Learned estimates of DFT results:

SeBr (Cmcm) by ML-HSE06+D3 → estimated lowest direct bandgap 1.84 eV